Estimated by a model fitted to DFT

Formula & Case & Method & Remark & 0/-2 ionization level above the VBM [eV] \\
\hline
monoclinic HfO2 & Sc_Hf substitutional defect immediately neighbouring B substituting for Hf & ML-predicted HSE06 & shallow levels aren't counted & 1.33 \\